Predictions of a model fitted to DFT for possibly hypothetical materials:

When HfZrCuGe4 (space group P2/m) is calculated with ML-r²SCAN, the ωp is 3.92 eV.

When Sc5N4Pt (space group P4/mmm) is calculated with ML-r²SCAN, the ωp is 4.25 eV.

We ran ML-r²SCAN on ordered Hf0.5Ti2.5C2 (space group C2/m) and found that its ωp is 2.43 eV.

We ran ML-r²SCAN+rVV10 on BaZrTe3 (space group P6_3/mmc) and found that its ωp is 1.11 eV.

When Ti4VSi12W (space group P63/mmc) is calculated with ML-r²SCAN, the ωp is 2.95 eV.

When ScPt3Cu4 (space group Pmmm) is calculated with ML-r²SCAN, the ωp is 4.72 eV.

We ran ML-r²SCAN on Hf6Zn5Al (space group Immm) and found that its ωp is 3.06 eV.

When LaY3Mg (space group C2/m) is calculated with ML-r²SCAN, the ωp is 1.82 eV.

When AgAu2Ti2 (space group P4_122) is calculated with ML-r²SCAN, the ωp is 2.38 eV.

When Hf4In2CN (space group P-3m1) is calculated with ML-r²SCAN, the ωp is 3.74 eV.

We ran ML-r²SCAN on La12Cu5Ru (space group Immm) and found that its ωp is 2.02 eV.

When PrRhGe2 (space group Cmcm) is calculated with ML-r²SCAN, the ωp is 4.77 eV.

We ran ML-r²SCAN on La12MgGa4Ni6 (space group Immm) and found that its ωp is 1.95 eV.

When K2CaSc8Se11 (space group P2/c) is calculated with ML-r²SCAN, the ωp is 2.85 eV.

We ran ML-r²SCAN on O14CoGa (space group Cmmm) and found that its ωp is 1.08 eV.

We ran ML-r²SCAN on Mg2Al17Cu5Ni3 (space group Immm) and found that its ωp is 4.96 eV.

When La2NbIr4Sn3 (space group Pmm2) is calculated with ML-r²SCAN, the ωp is 2.28 eV.

When Ni4Sn4Te2As24Rh15 (space group P2/m) is calculated with ML-r²SCAN, the ωp is 2.32 eV.

When Sr7Ru2Ag2 (space group Imm2) is calculated with ML-r²SCAN, the ωp is 1.82 eV.

When U2Cr16SiAs6Rh8 (space group I-42m) is calculated with ML-r²SCAN, the ωp is 1.43 eV.

When SrIrMnSi2 (space group I-4m2) is calculated with ML-r²SCAN, the ωp is 3.07 eV.

When Ba2Ag3ZnSn4 (space group P-4m2) is calculated with ML-r²SCAN, the ωp is 4.49 eV.

We ran ML-r²SCAN on Ba2Ag2Au3 (space group Cmcm) and found that its ωp is 3.12 eV.

When MgIn8Bi2 (space group Immm) is calculated with ML-r²SCAN, the ωp is 5.40 eV.